Approximate values from a learned model for possibly hypothetical materials

rhombohedral Mo7WCr8F48 [#148] by ML-r2SCAN+U => m_h 16.1 m₀
Tb3AuO6 [R-3m] by ML-DFT-r2SCAN => m_h 1.87 m₀